crystal & space group & system & method & result \\
\hline
Mn2CrSbS6 & P-1, #2 & neutral vacancy on the Sb sublattice, at the Sb-rich extreme & ML-r2SCAN+rVV10 & formation enthalpy 1.54 eV \\
Y3Cu2Ga intermetallic & P-3m1, #164 & - & ML-r2SCAN & formation enthalpy -0.38 eV per atom \\